Estimates, from a fitted model

# ML-estimated volume per atom [Å³]; ML-estimated formation enthalpy per atom [eV/at.]; ML-estimated rigidity modulus [GPa]; ML-estimated bulk modulus [GPa]; ML-estimated thermal conductivity κ [W/mK]
Rb2H12S8PbC4N4 15.74 -0.28 6.5 11.9 0.96
Ba3Dy2As4S16 [Pbcn] 25.6 -1.16 16 31.8 0.92
K3Al2O6 14.95 -2.44 28 66 2.94
Ba2H12C8S4O5 12.89 -0.65 7.3 13.8 1.53
Ba2O 41.3 -1.90 6.1 15.9 5.4
AsH19C6Cl4O7 10.69 -0.65 6.1 12.1 1.57
PbAgDy 24.3 -0.46 38 68 1.94
SrV(PO4)2 12.37 -2.77 46 73 2.46